Estimates, from a fitted model

For each compound: ML-estimated Knoop hardness [gigapascals]; ML-estimated bulk modulus [GPa]; ML-estimated Debye θ [K]; ML-estimated volume per atom [Å³ per atom]; ML-estimated energy of formation [eV atom⁻¹]
As4Ge, 2.4, 38.0, 249, 22.9, -0.02
ErNiTe, 3.8, 69, 226, 21.7, -0.93
Ga3 V1, 2.5, 111, 436, 15.07, -0.18
NbGa12 (Fm-3m), 2.8, 71, 251, 17.49, -0.14
S3 Si1, 1.5, 13.3, 237, 23.9, -0.63
H1 O2 Zn1, 3.1, 54, 361, 10.33, -1.31
HoDy2BrO4, 4.7, 98, 315, 16.76, -3.66
C1 Ge1, 24, 198, 741, 11.92, 0.12
Ba3 Mo9 P10, 7.1, 84, 357, 19.42, -0.70
Mn2.95Ga0.58Si0.42 (P63/mmc), 7.7, 102, 428, 13.04, -0.22
Mg1 Rh3, 1.8, 180, 368, 14.37, -0.23
tetragonal ScAl1.7Si0.3 (No. 141), 6.3, 93, 532, 17.78, -0.62
Gd4Hf3O12, 10, 162, 437, 13.36, -3.87
NbVMoRh (Im-3m), 5.8, 232, 375, 15.04, -0.26
cubic Ti0.19W0.81C (No. 225), 30, 377, 640, 10.39, -0.32
CaBa(SiO3)2, 6.2, 82, 457, 13.83, -3.39